This document contains no calculations or measurements, only machine-learned estimates of what each named method would give. Some random noise has been added.

With the ML-estimated r²SCAN+rVV10 functional, the relaxed work of separation (cost per unit area of detaching the film, with the impurity on the more favourable face) for the Bi (0001)/W-terminated CuAl2-type W2B (001) boundary decorated with 13.0 atoms of H per square nanometre (remark: this method has passed no lab check, and failed one on pairs that react) works out to 1.19 J/m2.
ML-estimated HSE06 puts the binding energy (neutral pair relative to its separate neutral parts, positive if bound) for the Fe_W substitutional defect paired with As at a site normally held by S at nearest-neighbour distance in ML WS2 at 1.2 eV.
Note on the dopant-decorated vacancy GeBV in Si-I (remark: all defects neutral): total binding energy with ML-estimated HSE06 is 0.9 eV.
ML-estimated HSE06 binding energy (positive if they attract) (between neutral defects) for Mn at an interstitial site paired with an As-on-Y substitution (Mnᵢ–As_Y) in C-type yttrium oxide: 2.4 eV.
For the O_i defect at the interface that Si (001) forms with a-Ga2O3 (remark: an idealized interface; a learned potential made the glass), ML-estimated r2SCAN gives the interface segregation energy (lowest-energy interface site minus semiconductor bulk site) as -1.2 eV.
Modelling interstitial O at the Si (001) face beneath a layer of Gd (remark: an idealized interface) with ML-estimated r2SCAN, one finds that the minimum segregation energy (interface minus semiconductor interior, at the most favourable site) is about -1.07 eV.
